ML-HSE06 with spin–orbit coupling predicts that Al0.0625Ga0.9375As/In0.625Ga0.375P on In0.25Ga0.75As(110) (remark: this method failed a lab check) has a VBO (Al0.0625Ga0.9375As − In0.625Ga0.375P) of 0.44 eV.